Q: What does ML-r2SCAN meta-GGA give for Ca2P2Se6 (P2_1/c, no. 14)?
A: The low-frequency dielectric constant is 11.4.

Q: What does ML-r2SCAN meta-GGA give for a ScCu2Ga/Ga2AsP(001) Schottky junction?
A: The interface energy E_int is 0.11 J/m².

Q: What does ML-r2SCAN+U give for Zn13Ga2O16 (R-3m, no. 166)?
A: The modulus of rigidity (G) is 68 GPa.

Q: What does ML-r2SCAN with HSE06's shift give for amorphous Hf86Ti8La6 oxide (remark: a learned potential made the glass; this method failed a lab check)?
A: The predicted band gap energy by the Tauc method is 4.52 eV.

Q: What does ML-r2SCAN meta-GGA give for HgCoAuO4 (P4_122, no. 91)?
A: The bulk elastic modulus is 143 GPa.

Q: What does ML-r2SCAN meta-GGA give for a stack with a mixed oxide of actinium (75%) and dysprosium (25%) between amorphous SiO2 and amorphous HfO2 (remark: a learned potential made the glass; this method failed a lab check; the HfO2 is largely crystalline)?
A: The V_t shift is -0.549 V.

Q: What does ML-r2SCAN meta-GGA give for AuPdZn (P4/nmm, no. 129)?
A: The electrical resistivity at 300 K is 5.7 uOhm cm.

Q: What does ML-r2SCAN with HSE06 band edges give for a TaCo3/ZnO(000-1) Schottky junction (remark: this method failed a lab check)?
A: The n-type barrier height is 0.07 eV.

Q: What does ML-DD-RSH-CAM give for B on P's site in GaBP2 (Imm2) (remark: further charges may be stable)?
A: The (−1/0) charge transition level above the VBM is 0.24 eV.

Q: What does ML-r2SCAN+U give for Ba10Fe5WS4O30 (P-1, no. 2)?
A: The effective mass (holes) is 15.5 m_0.

Task: estimate the ML-r2SCAN+U result for CsV3F9 (P6/mmm, no. 191).
Answer: plasma energy ħω_p 0.87 eV

Q: What does ML-r2SCAN meta-GGA give for Cs4Hf3O7(O2) (P21/m)?
A: The modulus of rigidity (G) is 21.3 GPa.

Task: estimate the ML-HSE06 hybrid DFT result for Ga4O5Se (C2, no. 5).
Answer: predicted band gap 2.60 eV

Q: What does ML-r2SCAN meta-GGA give for the (111) surface of Nb3V (Pm-3n)?
A: The E_surf is 2.32 J/m².

Task: estimate the ML-r2SCAN+rVV10 result for MoO2(10-1) (P2_1/c) on top of Al2O3(0001) (R-3c) (remark: this method failed a lab check).
Answer: work per unit area to separate the interface into two free surfaces 0.94 J/m²

Q: What does ML-r2SCAN+rVV10 give for InPSe3S (P1)?
A: The effective mass (holes) is 0.90 m_0.